Task: estimate the ML-r2SCAN with HSE06 band edges result for Pt_O in tetragonal barium molybdate(VI) (BaMoO₄) (#88) (at the allowed chemical potentials that minimize its formation energy) (remark: further charges may be stable).
Answer: formation energy with Fermi level at valence band top (charge +1) 0.19 eV